Estimates for ideal, clean interfaces

When orthorhombic PdSi (011) on top of tetragonal ZrH2 (101) is calculated with surrogate r²SCAN+rVV10, the work of separation is 2.4 J/m².